Approximate values from a learned model:

Hf2Sc2C3 (C2/m) was studied in ML-r2SCAN meta-GGA, where its Young's modulus equals 280 GPa.
Within ML-r2SCAN meta-GGA, SrRh2Sb3 (#160) is found to have a Young's modulus of 71 GPa.